Surrogate-model predictions

crystal & method & remark & ideal work of separation (W_sep) [J/m^2] \\
\hline
tetragonal CoPt (001)/cubic GaP (110) interface & ML-r2SCAN+rVV10 & this method failed a lab check: work of separation & 3.28 \\
B1 LaBi (100)/rhombohedral LiRhO2 (10-14) interface & ML-r2SCAN+rVV10 & this method failed a lab check: work of separation & 1.74 \\
P63mc CdBr2(0001) [4H polytype] on P-3m1 CaMg2N2(10-11) & ML-r2SCAN+rVV10 & - & 0.31 \\
orthorhombic LaRh (010)/fcc Cu (100) interface & ML-r2SCAN+rVV10 & - & 2.31 \\
Fd-3m LaRh2(110) on I4/mcm V5Si3(110) & ML-r2SCAN+rVV10 & - & 4.03 \\
tetragonal CuAu (110)/hexagonal NiSb (10-10) interface & ML-r2SCAN+rVV10 & - & 1.76 \\
P63/mmc TiSe(10-10) on Fm-3m ZrC(100) & ML-r2SCAN+rVV10 & - & 1.53 \\
rhombohedral LiPb (01-12)/trigonal Li2CeP2 (0001) interface & ML-r2SCAN+rVV10 & this method failed a lab check: work of separation & 0.68 \\
CaF2-type NiSi2 (111)/tetragonal Sn (110) interface & ML-r2SCAN+rVV10 & - & 1.42 \\
cubic Laves phase YRh2 (110)/orthorhombic GdAlO3 (001) interface & ML-r2SCAN+rVV10 & this method failed a lab check: work of separation & 2.12 \\
P63/mmc NbSe2(0001) on I4/mcm Nb5Ge3(110) & ML-r2SCAN+rVV10 & - & 2.01 \\
face-centered cubic Pd (100)/cubic CoSi (100) interface & ML-r2SCAN+rVV10 & - & 3.97 \\
FeB-type ZrGe (010)/trigonal SrMg2N2 (10-11) interface & ML-r2SCAN+rVV10 & this method failed a lab check: work of separation & 1.42 \\
monoclinic TaSe3 (001)/cubic ZrIr3 (110) interface & ML-r2SCAN+rVV10 & - & 2.43 \\
P63/mcm Y5Si3(10-10) on I-4 Ni3P(110) & ML-r2SCAN+rVV10 & - & 3.06 \\
cubic TiIr3 (110)/orthorhombic ScGe (010) interface & ML-r2SCAN+rVV10 & - & 4.57 \\